Gd6TiCu4Si4O24 [C2/m] by ML-r2SCAN+U shifted to the HSE06 gap -> refractive index at 589 nm (along c) 2.25